Estimates, from a fitted model

Columns: ML-estimated Debye temperature [K]; ML-estimated highest phonon frequency [cm^-1]; ML-estimated volume modulus [GPa]; ML-estimated volume per atom [Å³]; ML-estimated thermal conductivity k [W/mK]
TmCuP2 is 310, 329, 111, 16.58, 24
Mg2Cu6As5 is 240, 268, 78, 16.10, 19
Ni10P3Pd is 350, 419, 192, 11.22, 12
Rb2Zn3Se4 is 200, 246, 28.9, 26.9, 1.1
Sm1.4Nd0.6O3 is 380, 569, 143, 15.32, 2.2
cubic EuP12Os4 (Im-3, No. 204) is 460, 512, 181, 15.58, 7.1
Au0.24Pd0.76Te2 is 200, 182, 63, 24.6, 13
Pd0.23Rh0.77 is 440, 230, 244, 13.96, 110
CaNiAs is 310, 273, 73, 19.38, 17
LaCo4Bi12 is 170, 186, 68, 25.4, 3.0
PrRh2As2 is 300, 259, 125, 17.87, 13
silver phosphide is 200, 259, 81, 17.45, 26
Co0.97Ru0.03B is 730, 726, 290, 7.97, 11
DyNi2Sn is 290, 211, 114, 16.86, 12
RbRu2P2 is 270, 463, 51, 21.2, 15
cubic Mn3Ir0.17Co0.83Si (P213, No. 198) is 510, 397, 139, 12.34, 5.4
B2CLuMn2 is 500, 882, 168, 10.61, 12
orthorhombic LiVH6C4S2F4 (P212121, No. 19) is 270, 2833, 15.7, 11.81, 1.7
cubic MoO2.65F0.35 (Pm-3m, No. 221) is 370, 1002, 54, 13.35, 4.1
LuCu4Si is 330, 333, 123, 14.08, 28
NiTiF6 is 400, 665, 19.6, 12.72, 3.1
Ti1.67CuSn0.33S4 is 340, 392, 90, 18.30, 1.1
CrSnS3 is 270, 371, 46.2, 20.1, 1.5
Rb3In3Hg2Te6S2 is 140, 301, 20.0, 34.8, 0.38
F2 is 160, 1108, 4.01, 15.15, 2.3
cubic PbFe3N (Pm-3m, No. 221) is 310, 525, 146, 12.57, 6.7
TaRuGe is 280, 290, 220, 15.17, 5.0
TaNiS5 is 260, 488, 39.3, 18.65, 3.3
strontium selenogallate is 220, 287, 34.5, 26.8, 1.4
Ir6Cr6Rh is 420, 270, 262, 13.40, 28
HfCoAs is 370, 287, 176, 14.93, 6.3
ZnBi2 is 140, 146, 40.6, 29.2, 13